These calculated values have been blurred a little, so none is exact.

The value we adopt for the approximate r2SCAN+rVV10 with HSE06 band edges barrier height for electrons going from HfSe₃ to WSi₂N₄ of a vertical WSi₂N₄/HfSe₃ heterostructure of monolayers is about 2.06 eV.
Here the barrier height for electrons going from TeO₂ to WSSe for a vertical WSSe/TeO₂ heterostructure of monolayers is given by approximate r2SCAN+rVV10 with HSE06 band edges as about -0.42 eV.
Approximate r2SCAN+rVV10 with HSE06 band edges predicts the barrier height for electrons going from SnSe₂ to SiH for a vertical SiH/SnSe₂ heterostructure of monolayers (remark: unreliable, as it has next to no gap) to be 2.7 eV.
Note that the approximate r2SCAN+rVV10 with HSE06 band edges barrier height for electrons going from GaTe to PbBi₂Te₄ for a vertical PbBi₂Te₄/GaTe heterostructure of monolayers is about -1.29 eV.
